Surrogate-model predictions

With ML-r2SCAN+rVV10, we obtain for Im-3m Ta(111) on P6/mmm TaB2(0001) a work of interfacial separation of 5.8 J m-2.

Calculations on P-6m2 MoC(10-10) on P6/mmm TaB2(0001) with ML-r2SCAN+rVV10 yield a work of interfacial separation of 6 J m-2.

Calculations on Os(0001) (P6₃/mmc) on top of Nd₂O₃(0001) (P3̄m1) with ML-r2SCAN+rVV10 (remark: this method failed a lab check: work of separation) yield a work of interfacial separation of 1.6 J m-2.

With ML-r2SCAN+rVV10, we obtain for FePd(001) (P4/mmm) on top of PdTe(101̄0) (P6₃/mmc) a work of interfacial separation of 2.6 J m-2.

Calculations on Cu₃Al(100) (Pmmn) on top of Ti(0001) (P6₃/mmc) with ML-r2SCAN+rVV10 yield a work of interfacial separation of 3.9 J m-2.

With ML-r2SCAN+rVV10, we obtain for W(110) (Im3̄m) on top of TiSi(110) (Pnma) a work of interfacial separation of 4 J m-2.

Calculations on the interface between Fe(110) and SiO₂(100) (rutile structure) with ML-r2SCAN+rVV10 (remark: this method failed a lab check: a work of adhesion's change between two substrates) yield a work of separation (WoS) of 0.9 J m-2.

With ML-r2SCAN+rVV10, we obtain for the interface between Y(0001) and SiO₂(111) (α-cristobalite structure) (remark: this method failed a lab check: a work of adhesion's change between two substrates) a work of separation (WoS) of 2.1 J m-2.

With ML-r2SCAN+rVV10, we obtain for P63/mmc Ho(0001) on Pm-3m ScAl3(100) a work of interfacial separation of 2.7 J m-2.

Calculations on SiO₂(100) (P4₃2₁2) on top of Sb₂Te₃(0001) (R3̄m) with ML-r2SCAN+rVV10 yield a work of interfacial separation of 0.7 J m-2.

With ML-r2SCAN+rVV10, we obtain for ScPt₃(111) (Pm3̄m) on top of SnSb₂Te₄(0001) (R3̄m) (remark: this method failed a lab check: work of separation) a work of interfacial separation of 1.5 J m-2.

Calculations on Pm-3m HfRu(100) on F-43m GaAs(110) with ML-r2SCAN+rVV10 (remark: this method failed a lab check: work of separation) yield a work of interfacial separation of 3 J m-2.

Calculations on TiN(100) (Fm3̄m) on top of CaCN₂(011̄2) (R3̄m) with ML-r2SCAN+rVV10 (remark: this method failed a lab check: work of separation) yield a work of interfacial separation of 0.8 J m-2.

Calculations on TaP(103) (I4₁md) on top of Cr(110) (Im3̄m) with ML-r2SCAN+rVV10 yield a work of interfacial separation of 3.6 J m-2.

With ML-r2SCAN+rVV10, we obtain for LaRh(010) (Cmcm) on top of TiRe(110) (Pm3̄m) a work of interfacial separation of 2.8 J m-2.

Calculations on LuRh₂(110) (Fd3̄m) on top of Cs(110) (Im3̄m) with ML-r2SCAN+rVV10 yield a work of interfacial separation of 1.1 J m-2.